Estimates, from a fitted model

Each compound, then its ML-estimated θ_D [K]
GdPdSn3 210
La2IrSn8 210
SmSrMnMoO6 410
Zr5As3 310
GaBMo 560
Ti0.9Zr0.1 360
PrSnPd5 270
CaMg2Cd9 220